Crystal & Symmetry & Method & Result \\
\hline
RhMgB & P6$_{2}$22, No. 180 & ML-DFT-r2SCAN & plasma energy ħω_p 2.02 eV \\
IrNi$_{4}$ & I4/m, No. 87 & ML-DFT-r2SCAN & plasma energy ħω_p 5.12 eV \\
Ga$_{2}$Pd$_{13}$ & P$\bar{1}$, No. 2 & ML-DFT-r2SCAN & plasma energy ħω_p 3.72 eV \\
Sr2ZnAg3As4 & P-4m2 & ML-DFT-r2SCAN & plasma energy ħω_p 4.47 eV \\
Zn$_{4}$Mo$_{3}$Pd$_{2}$ & P$\bar{3}$m1, No. 164 & ML-DFT-r2SCAN & plasma energy ħω_p 3.87 eV \\
Al$_{4}$Ag$_{8}$Ca & I4/mmm, No. 139 & ML-DFT-r2SCAN & plasma energy ħω_p 5.18 eV \\
Rh6Ir2Cu & C2/m & ML-DFT-r2SCAN & plasma energy ħω_p 4.46 eV \\
GaRhRuCr & F$\bar{4}$3m, No. 216 & ML-DFT-r2SCAN & plasma energy ħω_p 1.05 eV \\
AuCoY$_{2}$Ge$_{4}$ & I4/mmm, No. 139 & ML-DFT-r2SCAN & plasma energy ħω_p 3.39 eV \\
Co$_{2}$H$_{4}$PdAu$_{3}$ & P$\bar{1}$, No. 2 & ML-DFT-r2SCAN & plasma energy ħω_p 3.70 eV \\
SnBiSe$_{3}$ & P2$_{1}$/m, No. 11 & ML-r2SCAN+rVV10 & plasma energy ħω_p 2.06 eV \\
GaPt$_{2}$Sc$_{4}$ & R$\bar{3}$m, No. 166 & ML-DFT-r2SCAN & plasma energy ħω_p 3.00 eV \\
Bi$_{2}$LuSbO$_{8}$ & Cmmm, No. 65 & ML-DFT-r2SCAN & plasma energy ħω_p 2.29 eV \\
InAgRhMg & F$\bar{4}$3m, No. 216 & ML-DFT-r2SCAN & plasma energy ħω_p 6.94 eV \\
Co5Ga3Sn2 & Cmcm & ML-DFT-r2SCAN & plasma energy ħω_p 2.93 eV \\
ScRh3P2 & C2/m & ML-DFT-r2SCAN & r2SCAN plasma frequency 2.17 eV \\